ML estimates for known or invented materials (not first-principles results):

Li3MnCr2O6 in P-1 / ML-HSE06 / predicted bandgap 3.17 eV